nickel(001) coating on antifluorite-type sodium oxide (110)
functional: ML-r²SCAN+rVV10 with HSE06 band edges
φ_Bn: 0.7 eV

silver tantalate/BaTi0.5Hf0.5O3 heterojunction on a (001) KTa0.5Sb0.5O3 substrate
functional: an ML model of a dielectric-dependent hybrid + spin-orbit coupling
remark: this method failed a lab check
band offset CBM(BaHf0.5Ti0.5O3) − CBM(AgTaO3): 0.4 eV

lead(111) coating on Al-terminated aluminium diboride-type aluminum diboride (0001)
functional: ML-r²SCAN+rVV10
remark: this method failed a lab check
work of interfacial separation per unit area: 1.1 J m⁻²

triclinic SrCa2Ag6Mo10O36 (space group P-1), (01-1) face
functional: ML-r²SCAN+U
E_vac − E_VBM: 6.6 eV

Y5Si3 on an InGaAs2(110) substrate
functional: ML-r2SCAN meta-GGA
interfacial energy γ: -1.1 J m⁻²

monoclinic PaSe3 (space group P2_1/m)
functional: ML-r²SCAN+rVV10
electron effective mass m*: 7 m₀

tetragonal Cu2CdSiTe4 (space group I-42m)
functional: ML-r²SCAN+rVV10
shear modulus: 24 GPa

orthorhombic NiNb2O6 (space group Pbcn)
functional: ML-r²SCAN+U and HSE06
static dielectric constant ε_0: 23